# Machine-learning estimates (not calculations)

When AuSe₄Zn (P2/c) is calculated with ML-DFT-r2SCAN, the transverse sound speed is 1.63 km/s.

We ran ML-r2SCAN + SOC on GeORa₃ (Pnma) and found that its r2SCAN gap with the coupling is 0.28 eV.